Approximate values from a learned model (not first-principles results)

Within ML-r2SCAN+rVV10, a cubic Ca(111)/orthorhombic Bi2TeO6(010) stack (remark: this method failed a lab check) is found to have a W_sep of 4.80 J/m^2.
K4Ru2OBr10(101) (#139) was studied in ML-r2SCAN+rVV10, where its surface energy per unit area equals 0.24 J/m^2.